triclinic AlCu2Ba2Cl12 (P-1); ML-r2SCAN shifted to the HSE06 gap; estimated absorption onset energy minus bandgap 0.02 eV
tetragonal Be5SeS4 (I-4m2), Ge_Se center; ML-r2SCAN+rVV10, against HSE06's band edges; ionisation energy of the defect's deepest level with respect to the closer band edge 1.7 eV
rhombohedral Co3Zn3BaSb3 (R3); ML-r2SCAN meta-GGA; T_lum (film thickness 10 nm) 26 %
triclinic C6H6MgN4 (P-1); ML-r2SCAN+rVV10; θ_Debye 328 K